Predictions of a model fitted to DFT for real and hypothetical materials (not simulated directly).

When rhombohedral Zr₂CoAl₃ (R-3m) is calculated with ML-r²SCAN, the intraband plasma frequency is 2.80 eV.
We ran ML-r²SCAN on tetragonal Sr₂Cu₄Ga₃Ge (P-4m2) and found that its intraband plasma frequency is 4.96 eV.
We ran ML-r²SCAN on MoIr5Pt6 (Immm) and found that its intraband plasma frequency is 4.70 eV.
We ran ML-r²SCAN on hexagonal V₆IrIn₂ (P-62m) and found that its intraband plasma frequency is 1.68 eV.
We ran ML-r²SCAN on tetragonal La₃Y₂Al₆In₂Ga (P4/nmm) and found that its intraband plasma frequency is 2.62 eV.
We ran ML-r²SCAN on tetragonal V₂Pt₃PdSb₄ (P-4m2) and found that its intraband plasma frequency is 2.43 eV.
When orthorhombic Ba₃Mn₃ReN₁₂ (Immm) is calculated with ML-r²SCAN, the intraband plasma frequency is 1.26 eV.
When CuTi3Se6 (P-3m1) is calculated with ML-r2SCAN+rVV10, the intraband plasma frequency is 2.28 eV.
When tetragonal Ti₃Cu₂ (I4/mmm) is calculated with ML-r²SCAN, the intraband plasma frequency is 3.30 eV.
When AgGa4Al5 (C2/m) is calculated with ML-r²SCAN, the intraband plasma frequency is 8.78 eV.
When monoclinic HfZn₂₀Fe (C2) is calculated with ML-r²SCAN, the intraband plasma frequency is 3.57 eV.
When tetragonal La₂NiPd₃As₄ (P-4m2) is calculated with ML-r²SCAN, the intraband plasma frequency is 3.55 eV.
We ran ML-r²SCAN on hexagonal Nb₈Al₈Co₇Ru₇Pt (P6₃/mmc) and found that its intraband plasma frequency is 1.62 eV.
We ran ML-r²SCAN on tetragonal OsBeGe (P4/nmm) and found that its intraband plasma frequency is 2.39 eV.
We ran ML-r²SCAN on orthorhombic CuAl₂Ga₂ (Cmc2₁) and found that its intraband plasma frequency is 6.76 eV.
When Sr2CuLi4La3 (P-4m2) is calculated with ML-r²SCAN, the intraband plasma frequency is 2.17 eV.
When rhombohedral MgZr₃Ni₈ (R3m) is calculated with ML-r²SCAN, the intraband plasma frequency is 2.51 eV.
When Ca2Ir3Zn (R-3m) is calculated with ML-r²SCAN, the intraband plasma frequency is 3.40 eV.
When tetragonal Re₅ZnO (P4/mmm) is calculated with ML-r2SCAN, from the Fermi surface, the ⟨ωp⟩ is 4.92 eV.
When tetragonal La₂BiPd₃Sn₄ (P-4m2) is calculated with ML-r²SCAN, the intraband plasma frequency is 3.59 eV.
We ran ML-r²SCAN on orthorhombic ScNbCoB₄Ir₆ (Amm2) and found that its intraband plasma frequency is 2.95 eV.
We ran ML-r²SCAN on Y3Tl3N2 (P-3m1) and found that its intraband plasma frequency is 3.96 eV.
When tetragonal U₂N₂Te (I4/mmm) is calculated with ML-r²SCAN, the intraband plasma frequency is 0.91 eV.
We ran ML-r²SCAN on orthorhombic NbWMo (Pmm2) and found that its intraband plasma frequency is 7.14 eV.